These calculated values have been blurred a little, so none is exact

Task: estimate the approximate HSE06 result for a nearest-neighbor pair of tellurium at a silicon site and a tin atom occupying a silicon site in diamond cubic Si.
Answer: binding energy for E_F pinned at the valence band's top 0.63 eV

Task: estimate the approximate HSE06 result for the 1NN complex of a vacant O site with substitutional Ta on the Hf site in Hf0.5Zr0.5O2 in hafnia's polar orthorhombic form, with Hf and Zr in alternate (001) planes.
Answer: binding energy of the +1 complex 0.28 eV

Task: estimate the approximate HSE06 result for a nearest-neighbor pair of a missing Y atom and Ca replacing an Y atom in cubic Y2O3 in Ia-3 (remark: the host may rearrange around Ca_Y–v_Y(0)).
Answer: binding energy (positive if they attract) (between neutral defects) 1.06 eV

Q: What does approximate HSE06 give for a complex of one H atom in an interstitial position and a single H interstitial at nearest-neighbour separation in A-type La2O3?
A: The pair binding energy at total charge +2 is 0.21 eV.

Task: estimate the approximate HSE06 result for substitutional La on the Hf site immediately neighbouring C on the O sublattice in HfO2 in Pca21 (remark: the host may rearrange around C_O–La_Hf(+5); C_O–La_Hf(+5) may not be converged; the host may rearrange around C_O(+6); C_O(+6) may not be converged).
Answer: stabilization energy of the pair in C_O(+6) + La_Hf(-1) → C_O–La_Hf(+5) 1.53 eV

Q: What does approximate HSE06 give for the Si_Hf-Ti_Hf pair in hafnon (HfSiO4) (remark: Si_Hf–Ti_Hf(-4) may not be converged)?
A: The energy gain upon Si_Hf(-2) + Ti_Hf(-2) → Si_Hf–Ti_Hf(-4) is -0.58 eV.

Q: What does approximate HSE06 give for a nearest-neighbor pair of a Li atom at an interstitial site and C at an O site in β-Ga2O3?
A: The pair binding energy at total charge -1 is 0.75 eV.

Q: What does approximate HSE06 give for C at a site normally held by Ge and Sn on the Ge sublattice on neighbouring sites in diamond-cubic Ge in Fd-3m?
A: The binding energy at E_F = the valence band's top is 0.66 eV.

Task: estimate the approximate HSE06 result for the first-neighbour pair formed by the Sn-on-Ga substitution and the Mg-on-Ga substitution in zinc-blende GaAs in F-43m.
Answer: binding energy for all-neutral constituents 1.42 eV

Q: What does approximate HSE06 give for substitutional Ga on the Si site adjacent to the Ge_Si substitutional defect in α-quartz SiO2?
A: The energy released by the reaction Ga_Si(-1) + Ge_Si(0) → Ga_Si–Ge_Si(-1) is 0.3 eV.

Q: What does approximate HSE06 give for the nearest-neighbour pair of a single Zn atom replacing Al and the La-on-Al substitution in α-Al2O3?
A: The binding energy of the +1 complex is 0.72 eV.

Q: What does approximate HSE06 give for C on the N site next to a Ga interstitial in wurtzite GaN?
A: The binding energy when E_F lies at the conduction band's bottom is 1.13 eV.